Machine-learning estimates, not calculations

Q: What does estimated r2SCAN+rVV10 give for orthorhombic TaNi₃ (001)/γ′-Cu₃Al (021)?
A: The work of separation is 4.35 J/m².

Q: What does estimated r2SCAN+rVV10 give for monoclinic TaTe₂ (201̄)/trigonal Ti₃O (101̄1)?
A: The work of separation is 1.96 J/m².

Task: estimate the estimated r2SCAN+rVV10 result for Pm-3m TiRu(110) on R-3m RbLaS2(10-11) (remark: this method failed a lab check: work of separation).
Answer: work of separation 1.4 J/m²

Task: estimate the estimated r2SCAN+rVV10 result for CrB-type TaB (001)/orthorhombic CaSO₄ (001) (remark: this method failed a lab check: work of separation).
Answer: work of separation 0.84 J/m²

Q: What does estimated r2SCAN+rVV10 give for Fm-3m SnTe(110) on P-3m1 Sm2O2Se(01-11)?
A: The work of separation is 0.31 J/m².

Q: What does estimated r2SCAN+rVV10 give for cubic SrTiO₃ (100)/cubic MgSe (100)?
A: The work of separation is 1.24 J/m².

Task: estimate the estimated r2SCAN+rVV10 result for Pm-3m LiTl(100) on Im-3m W(100).
Answer: work of separation 2.63 J/m²

Task: estimate the estimated r2SCAN+rVV10 result for orthorhombic NiGe (011)/hexagonal Cr₂AlC (0001).
Answer: work of separation 3.68 J/m²

Task: estimate the estimated r2SCAN+rVV10 result for hexagonal Ho (101̄0)/tetragonal MoSi₂ (110).
Answer: work of separation 3.38 J/m²

Q: What does estimated r2SCAN+rVV10 give for tetragonal InGaAs₂ (112) [zincblende (110)]/orthorhombic LaScO₃ (100)?
A: The work of separation is 1.32 J/m².

Q: What does estimated r2SCAN+rVV10 give for monoclinic CuAl (001)/cubic LaMg₂ (100)?
A: The work of separation is 2.81 J/m².

Task: estimate the estimated r2SCAN+rVV10 result for Sr-ended SrSnO₃ (010) with a Nb (110) overlayer (remark: this method failed a lab check: a work of adhesion's change between two substrates).
Answer: work of separation 1.39 J/m²

Task: estimate the estimated r2SCAN+rVV10 result for hexagonal ScB₂ (112̄0)/orthorhombic MgSiN₂ (010) (remark: this method failed a lab check: work of separation).
Answer: work of separation 2.43 J/m²

Task: estimate the estimated r2SCAN+rVV10 result for P-3m1 PtTe2(0001) on P-31c Ti6O(10-10).
Answer: work of separation 2.6 J/m²

Task: estimate the estimated r2SCAN+rVV10 result for orthorhombic Co₂Si (001)/NaTl-type LiGa (110).
Answer: work of separation 2.65 J/m²

Q: What does estimated r2SCAN+rVV10 give for Fm-3m ThN(100) on Cmcm La3TaO7(001) (remark: this method failed a lab check: work of separation)?
A: The work of separation is 2.24 J/m².